{"formula": "V4WO4N", "sg": "C2/m", "xc": "ML-DFT (r2SCAN)", "shear modulus [GPa]": 111}
{"formula": "LiO2Pr", "sg": "#14", "case": "tantalum substituting for praseodymium (Ta_Pr)", "xc": "ML-DD-RSH-CAM", "remark": "further charges may be stable; 4f levels left out", "transition level above valence band (+1/0) [eV]": 5.1}
{"formula": "Ge2Pd8Sn", "sg": "#12", "xc": "ML-DFT (r2SCAN)", "estimated band gap [eV]": 0.0}
{"formula": "Zr4Ru3", "sg": "C2/m", "case": "(100) surface", "xc": "ML-RPBE", "adsorption energy of H by RPBE [eV]": -0.8}
{"formula": "As4Co2O20SnTi3", "sg": "#2", "xc": "ML-r2SCAN+U", "estimated band gap [eV]": 2.7}
{"formula": "Be4CdO7Sn", "sg": "#186", "case": "neutral oxygen-site vacancy (V_O), O-rich limit", "xc": "ML-r2SCAN+rVV10", "formation energy [eV]": 5.2}
{"formula": "crystalline CrNb on top of a-ZrO2, interfacial oxygen 2 nm⁻²", "xc": "ML-DFT (r2SCAN)", "remark": "a learned potential made the glass", "unrelaxed work of separation [J/m²]": 3.5}
{"formula": "AgCd2InS4", "sg": "#8", "case": "neutral sulfur-site vacancy (V_S), S-rich limit", "xc": "ML-hybrid DFT (HSE06)", "formation energy [eV]": 1.7}